## C7H6N4Zn (C2/c)
ML-r2SCAN+rVV10 results
effective mass (holes): 7 m_e

## trigonal CaAs2O6 (P-31m), Na on the Ca site (NaCa), in the growth limit that most favours this defect
ML-r2SCAN with HSE06 band edges results
remark: further charges may be stable
formation energy (E_F = E_g/2): 0.4 eV